formula  theory  remark  conduction band offset ΔE_c (positive if lower in In0.125Al0.875N) [eV]
InAlN (In content 12.5%)–GaN heterointerface, coherently strained to (10−10)-oriented In0.125Al0.875N  ML-HSE06 + SOC  this method failed a lab check  -0.50